Estimated by a model fitted to DFT

Within ML-estimated HSE06, O occupying one As site and the P-on-As substitution side by side in ZB GaAs is found to have a charge-neutral pair binding energy of 0.12 eV.

The Cl_As-N_As complex in c-BAs was studied in ML-predicted HSE06, where its binding energy evaluated at mid-gap equals 0.6 eV.

Within estimated HSE06, an In atom occupying a Zn site beside Hf on the Zn site in wurtzite ZnO in P63mc is found to have a binding energy (positive if they attract) (between neutral defects) of -0.87 eV.

Within ML-predicted HSE06, Cd on Si's site next to interstitial F in alpha-quartz SiO2 in P3221 is found to have a binding energy of the neutral pair of 1.42 eV.

Within estimated HSE06, the S_C-Y_Si complex in 3C-SiC in F-43m is found to have a complex binding energy, S_C(+2) + Y_Si(-1) → S_C–Y_Si(+1) of 1.34 eV.

Within ML-predicted HSE06, an interstitial Co atom as a nearest neighbour of one Ba atom in place of a host Hf atom in baddeleyite-type HfO2 is found to have a fixed-charge binding energy for Ba_Hf(-2) + Co_i(0) → Ba_Hf–Co_i(-2) of 0.42 eV.

The Ni interstitial adjacent to one O atom in place of a host N atom in wurtzite AlN was studied in ML-predicted HSE06, where its energy gain upon O_N(0) + Ni_i(0) → O_N–Ni_i(0) equals 1.05 eV.

Ta substituting for Hf paired with Te on the O sublattice at nearest-neighbour distance in Hf0.5Zr0.5O2 in hafnia's polar orthorhombic form, with Hf and Zr in alternate (001) planes was studied in ML-HSE06, where its fixed-charge binding energy (q = 0) equals 0.63 eV.

Si substituting for O and Ti on the In sublattice side by side in bixbyite In2O3 was studied in ML-predicted HSE06, where its E_B (neutral) equals 1.1 eV.

F on Ge's site next to Te on Ge's site in diamond-cubic Ge was studied in ML-HSE06, where its complex binding energy with E_F at the conduction band's bottom equals 2.06 eV.

In substituting for Al next to S at an O site in α-Al2O3 was studied in ML-estimated HSE06, where its Fermi-level-dependent binding energy at mid-gap equals 0.26 eV.

Within estimated HSE06, a nearest-neighbor pair of a nickel atom at an interstitial site and an extra, interstitial nickel atom in wurtzite GaN is found to have an equilibrium binding energy at the valence band's top of -1.88 eV.

Within ML-HSE06, calcium at a gallium site next to potassium at a gallium site in β-Ga2O3 is found to have an energy gain upon Ca_Ga(-1) + K_Ga(0) → Ca_Ga–K_Ga(-1) of 0.61 eV.

A vacancy left by a missing B atom next to the Mo-on-B substitution in h-BN in P63/mmc was studied in ML-predicted HSE06, where its fixed-charge binding energy for Mo_B(0) + v_B(-1) → Mo_B–v_B(-1) equals 3.84 eV.

Within ML-HSE06, Ga on Mg's site next to Hf on Mg's site in rock-salt MgO is found to have an energy gain upon Ga_Mg(+1) + Hf_Mg(0) → Ga_Mg–Hf_Mg(+1) of 1.11 eV.

Within ML-estimated HSE06, the nearest-neighbour configuration of As substituting for C and a single Lu atom replacing C in cubic diamond (C) is found to have a binding energy (positive if they attract) (As_C(+1) + Lu_C(0) → As_C–Lu_C(+1)) of 0.55 eV.